Machine-learning estimates for possibly hypothetical materials (not calculations).

[ML-HSE06] amorphous GeSiTeS (atomic ratio Ge:Si:Te:S = 22:6:8:64) (remark: a learned potential made the glass): predicted bandgap without tail states = 2.8 eV
[ML-r²SCAN] amorphous Si71Al20Ti6Sc3 oxide (remark: a learned potential made the glass): predicted electronic gap counting tail states = 3.5 eV
[ML-HSE06] amorphous GeAsS (atomic ratio Ge:As:S = 21:19:60) (remark: a learned potential made the glass): predicted bandgap without tail states = 2.8 eV
[ML-r²SCAN] amorphous Si–Ta–Al–O (15.9 at.% Si, 12.7 at.% Ta, 3.2 at.% Al and 68.3 at.% O) (remark: a learned potential made the glass): predicted electronic gap counting tail states = 3.8 eV